## trigonal NiTe2(0001)/cubic LiI(100) interface
ML-r2SCAN+rVV10 results
remark: this method failed a lab check
W_sep: 0.24 J m⁻²

## cubic ScPt3(100)/orthorhombic Sr3P4(110) interface
ML-r2SCAN+rVV10 results
remark: this method failed a lab check
W_sep: 2.37 J m⁻²

## orthorhombic BaAg2(011)/orthorhombic BaTiO3(010) interface
ML-r2SCAN+rVV10 results
remark: this method failed a lab check
W_sep: 1.10 J m⁻²

## orthorhombic CaAg(010)/rhombohedral Bi2Te3(0001) interface
ML-r2SCAN+rVV10 results
remark: this method failed a lab check
W_sep: 1.10 J m⁻²

## hexagonal AuSn(0001)/orthorhombic PtSi(101) interface
ML-r2SCAN+rVV10 results
remark: this method failed a lab check
W_sep: 2.20 J m⁻²

## cubic HoMg(111)/monoclinic Ba2TiO4(010) interface
ML-r2SCAN+rVV10 results
remark: this method failed a lab check
W_sep: 1.24 J m⁻²

## tetragonal ZrO2(101)/cubic Co2FeAl(100) interface
ML-r2SCAN+rVV10 results
remark: this method failed a lab check
W_sep: 2.19 J m⁻²

## cubic KMgF3(100)/tetragonal Ba3In2O6(001) interface
ML-r2SCAN+rVV10 results
remark: this method failed a lab check
W_sep: 1.60 J m⁻²